# ML estimates for real and hypothetical materials (not first-principles results)

CsMoSbO6 (Ima2) by ML-DFT-r2SCAN => m_e* 3 m_e